Machine-learning estimates, not calculations

crystal; system; theory; remark; (1+/0) thermodynamic transition level above the valence band edge [eV]
A-La2O3; Ni_i-Nb_La complex; surrogate HSE06; shallow levels aren't counted; 3.83